Within ML-DFT (r2SCAN), ordered Ta0.5Nb1.5AlIr2 (P4/nbm, No. 125) is found to have a bulk modulus of 243 GPa.

AlLuMnO6Sc (C2, No. 5) was studied in ML-DFT (r2SCAN), where its bulk modulus equals 182 GPa.

the CdLi2S4Si(100) surface (I-42m, No. 121) was studied in ML-DFT (r2SCAN), where its surface energy equals 0.52 J/m².

Within ML-r2SCAN+rVV10, Tl2GeH4C6Br6 (Pnna, No. 52) is found to have a predicted band gap of 2.24 eV.

BaInSnSr (F-43m, No. 216) was studied in ML-DFT (r2SCAN), where its shear modulus equals 16.2 GPa.

Within ML-DFT (r2SCAN), the ordered CaAuIn0.5Ga1.5(010) surface (Cm, No. 8) is found to have a work function of 3.90 eV.

Within ML-HSE06 + spin-orbit coupling, In0.5625Ga0.4375As/GaAs0.5Sb0.5 grown on AlAs0.8125Sb0.1875(001) (remark: this method failed a lab check) is found to have an electron barrier from the first layer into the second of 0.56 eV.

Within ML-DFT (r2SCAN), the (100) face of niobia (Nb2O5) (Fm-3m, No. 225) is found to have an adsorption energy of H2O by r2SCAN of -0.92 eV.